Predictions of a model fitted to DFT for materials that may not exist (not simulated directly).

Bi(0001) on Zr-ended SrZrO3(010) (orthorhombic perovskite structure) was studied in ML-r2SCAN+rVV10 (remark: this method failed a lab check), where its work of separation (WoS) equals 0.43 J/m².